Neural-network predictions for real and hypothetical materials (not first-principles results)

Formula; Theory; Remark; εs
glassy aluminum boron oxynitride (B/(Al+B) = 0.14, N/(N+O) = 0.48); ML-r²SCAN; a learned potential made the glass; 8.8
amorphous Si0.7Ta0.3O1.459N0.461; ML-r²SCAN; a learned potential made the glass; 8.0
amorphous Si0.86Ca0.14O1.376N0.323; ML-r²SCAN; a learned potential made the glass; 6.05
amorphous Sn7Se91Te2; ML-r²SCAN; a learned potential made the glass; 9.4
amorphous Hf0.65In0.35O0.73N0.73; ML-r²SCAN; a learned potential made the glass; 23.7
amorphous Si50B37Co13 oxide; ML-r²SCAN; a learned potential made the glass; 4.13
glassy aluminum silicon oxynitride (Si/(Al+Si) = 0.24, N/(N+O) = 0.25); ML-r²SCAN; a learned potential made the glass; 8.3
amorphous Hf7Se93; ML-r²SCAN; a learned potential made the glass; 9.4
amorphous 50.9HfO2–33.5ZnO–15.6Lu2O3 (mol%); ML-r²SCAN; a learned potential made the glass; 16.9
amorphous Co6Ge63S31; ML-r²SCAN; a learned potential made the glass; 21.1
amorphous 56ZnO–39TeO2–5GeO2 (mol%); ML-r²SCAN; a learned potential made the glass; 15.1
amorphous Si51Al44Hf5 oxide; ML-r²SCAN; a learned potential made the glass; 5.89
amorphous 29.9La2O3–33.3ZrO2–27.8HfO2–9Sc2O3 (mol%); ML-r²SCAN; a learned potential made the glass; 23.4
amorphous Ge29Ga16S55; ML-r²SCAN; a learned potential made the glass; 14.6
glassy silicon yttrium lanthanum oxynitride (Y/(Si+Y+La) = 0.38, La/(Si+Y+La) = 0.09, N/(N+O) = 0.53); ML-r²SCAN; a learned potential made the glass; 14.9
amorphous 59B2O3–41Al2O3 (mol%); ML-r²SCAN; a learned potential made the glass; 5.25
amorphous P0.7Si0.3O1.378N0.648; ML-r²SCAN; a learned potential made the glass; 5.36
amorphous Al43Si30Hf27 oxynitride with 10% N; ML-r²SCAN; a learned potential made the glass; 9.8
amorphous Sr56Si44 oxynitride with 17% N; ML-r²SCAN; a learned potential made the glass; 11.0
amorphous In45Zn24W22Ga9 oxide; ML-r²SCAN; a learned potential made the glass; 15.3
amorphous Ti51La38Ga11 oxide; ML-r²SCAN; a learned potential made the glass; 23.7
amorphous Nb27Hf49Se24; ML-r²SCAN; a learned potential made the glass; 18.2
amorphous 63.2ZnO–14.9In2O3–21.8SnO2 (mol%); ML-r²SCAN; a learned potential made the glass; 14.7
amorphous Ti59La22Fe19 oxide; ML-r²SCAN; a learned potential made the glass; 25.9
amorphous 32.1Ga2O3–57.1SiO2–10.7P2O5 (mol%); ML-r²SCAN; a learned potential made the glass; 6.01
amorphous 89P2O5–11Al2O3 (mol%); ML-r²SCAN; a learned potential made the glass; 4.82
amorphous Co66La34 oxide; ML-r²SCAN; a learned potential made the glass; 18.2
amorphous 62.4SnO2–30.1ZnO–7.5Al2O3 (mol%); ML-r²SCAN; a learned potential made the glass; 13.9
amorphous Ta61Cu39 oxide; ML-r²SCAN; a learned potential made the glass; 18.1
amorphous Al0.54B0.46O0.734N0.51; ML-r²SCAN; a learned potential made the glass; 7.38
amorphous Si66C27N7 (ρ = 2.484 g/cm³); ML-r²SCAN; a learned potential made the glass; 15.8
amorphous La46Zr33Pb21 oxide; ML-r²SCAN; a learned potential made the glass; 24.4